Machine-learning estimates, not calculations

monoclinic hafnia (P2_1/c), Li(i)-Li(i) associate / ML-HSE06 / complex binding energy for Li(i)[−] + Li(i)[+] -> (Li(i)–Li(i))[0] (energy cost of separating the pair): 0.75 eV